crystal, space group, case, method, remark, result
"amorphous SiYAlON (17.5 at.% Si, 14 at.% Y, 8.4 at.% Al, 43.3 at.% O and 16.8 at.% N)", -, -, ML-r2SCAN+rVV10, a learned potential made the glass, average cation coordination number 4.9
Zr9C, "R3m, rhombohedral", -, ML-r²SCAN, -, phonon band center 173 cm^-1
InGa4Sb5, "Imm2, orthorhombic", -, ML-r2SCAN+rVV10 shifted to the HSE06 gap, -, long-wavelength refractive-index anisotropy 0.013
trichromium silicide (110) grown on La4Ti3O12(0001), -, -, ML-r2SCAN+rVV10, -, interface dipole barrier 2.1 eV
PbV2O5(SeO3)2, "P-1, triclinic", -, ML-r2SCAN+rVV10, -, elastic tensor component C13 29 GPa
Hf2Ta2Ru, "I4/mmm, tetragonal", -, ML-r²SCAN, -, ratio of absorption cross-section to particle volume for a small sphere suspended in water at wavelengths of 400 to 700 nm 13 μm²/μm³
MnFe4Te8, "F-43m, cubic", -, ML-r²SCAN, "probably metallic, and in good metals electrons carry most of the heat", lower limit of lattice thermal conductivity 0.35 W m⁻¹ K⁻¹
KNa2PbF8, "P2/m, monoclinic", -, ML-r2SCAN shifted to the HSE06 gap, -, maximum theoretical PV efficiency for a 0.5-micrometer-thick absorber (direct absorption only) 0 %
YAuMnS3, "Pnma, orthorhombic", -, ML-r²SCAN, -, electron DOS mass m_de 2.0 m_0
LaPtCuGe2, "I-4m2, tetragonal", -, ML-r²SCAN, -, elastic tensor component C13 93 GPa
Zr3Mg2AgAu2Sr, "Amm2, orthorhombic", -, ML-r²SCAN, -, average sound velocity 2.3 km/s
Be2BiGaSe6, "Fm-3m, cubic", -, ML-r2SCAN+rVV10, -, mass density 5.6 g/cm^3
Ag6As3Se5, "R3c, rhombohedral", -, ML-r²SCAN, -, visible light transmittance of a 10 nm film 45 %
EuMg3As4Br4O8, "P21/m, monoclinic", -, ML-HSE, -, predicted minimum direct band gap 2.1 eV
TaSF3, "Cmcm, orthorhombic", -, ML-r2SCAN+rVV10, -, elastic tensor component C11 89 GPa
ZrNi2Cu, Pmmn, -, ML-r²SCAN, -, imaginary part of the interband dielectric function at 0.75 eV 36
TiWSe2S2, "P-6m2, hexagonal", -, ML-r2SCAN+U+rVV10 and HSE06, -, elastic tensor component C12 53 GPa
Sr2P7I, "P21/m, monoclinic", at 300 K, ML-r2SCAN+rVV10, -, lattice thermal conductivity including grain-boundary scattering (100 nm grains) 0.7 W m⁻¹ K⁻¹
Ca4SnSe4S, "C2/m, monoclinic", -, ML-r²SCAN, -, energy offset of the second conduction band from the first 0.5 eV
gallium phosphide (110) grown on zirconium germanate (112), -, -, ML-r2SCAN+rVV10, -, minimum distance across the interface d_min 1.9 Å
Ba2AsO3N, Cmcm, -, ML-r2SCAN shifted to the HSE06 gap, -, maximum theoretical PV efficiency for a 0.5-micrometer-thick absorber (direct absorption only) 0 %
Ca3Zn4Ga4, "Immm, orthorhombic", -, ML-r²SCAN, -, volume per atom 20 Å³/atom
Sb5AgGe, I4/mcm, -, ML-r²SCAN, -, lowest plasmon frequency 15 eV
BaLa2GeN4, Cmcm, -, ML-r2SCAN shifted to the HSE06 gap, -, maximum theoretical PV efficiency for a 0.5-micrometer-thick absorber (direct absorption only) 16 %